Surrogate-model predictions

Q: What does ML-predicted HSE06 give for substitutional Sc on the Hf sublattice next to Si at a Hf site in monoclinic HfO2?
A: The neutral-state association energy is 0.68 eV.

Task: estimate the estimated HSE06 result for scandium on the gallium site paired with a nitrogen interstitial in wurtzite GaN [P63mc].
Answer: association energy for Sc_Ga(0) + N_i(+1) → Sc_Ga–N_i(+1) 0.21 eV